# ML estimates

Calculations on a crystalline PbMoN2 gate electrode on a-ZrO2, with 4.5 O/nm² at the interface with ML-r2SCAN (remark: a learned potential made the glass) yield an unrelaxed W_sep of 3.19 J/m2. With ML-r2SCAN, we obtain for a largely disordered RuTl gate electrode on a-ZrO2 (remark: a learned potential made the glass) an unrelaxed W_sep of 0.66 J/m2. Calculations on Bi3Pd on amorphous ZrO2 with ML-r2SCAN (remark: a learned potential made the glass) yield an unrelaxed W_sep of 0.14 J/m2. Calculations on an Y3Mo gate electrode on a-HfO2 with ML-r2SCAN (remark: a learned potential made the glass) yield an unrelaxed W_sep of 3.56 J/m2.